Values estimated by a neural network for possibly hypothetical materials (not calculations).

Calculations on amorphous 66Al2O3·34B2O3 with ML-r2SCAN+rVV10 (remark: a learned potential made the glass) yield an energy of formation ΔE_f of -2.97 eV per atom.
Calculations on double-layer TaMnCl3 with ML-r2SCAN+rVV10 (remark: this method failed a lab check) yield an interlayer separation energy of 0.231 J m⁻².
With ML-r2SCAN, we obtain for SnTiPd2 [#225] a bulk elastic modulus of 156 GPa.
With ML-r2SCAN+rVV10 with HSE06 band edges, we obtain for Fm-3m Mg2Sn(111) on I4/mmm BaO2(001) a VBO (Mg2Sn − BaO2) of 3.01 eV.
With ML-r2SCAN+rVV10 with HSE06 band edges, we obtain for P-4m2 InGaAs2(001) [zincblende (100)] covered by P63mc BeO(11-20) a VBO (BeO − InGaAs2) of -4.61 eV.
With ML-r2SCAN+rVV10 with HSE06 band edges, we obtain for Fd-3m C(111) covered by P63/mmc MoTe2(0001) a VBO (MoTe2 − C) of 1.01 eV.
With ML-PBEsol, we obtain for Ba2Ge12HF [#187] a room-temperature resistivity of 36.5 μΩ cm.
Calculations on amorphous As94Ti6 oxynitride with 24% N with ML-r2SCAN (remark: a learned potential made the glass) yield a per-atom formation energy of -1.48 eV per atom.
Calculations on HfSi on GaN(0001) with ML-r2SCAN yield an interfacial energy γ of 0.38 J m⁻².
Calculations on CsLiYbBrF3 [#156] with ML-r2SCAN+rVV10 yield a hole eff. mass of 37 m0.
Calculations on the (001) surface of AlSn2SbO8 [P2] with ML-r2SCAN+U yield a surface energy γ of 1.61 J m⁻².
With ML-r2SCAN, we obtain for an amorphous SiO2/HfO2 stack with an oxide layer whose cations are 50% lutetium and 50% tin at a combined areal density of 3.6×10¹⁴ cm⁻² (remark: a learned potential made the glass; this method failed a lab check; the HfO2 is largely crystalline) a V_t shift of -0.131 V.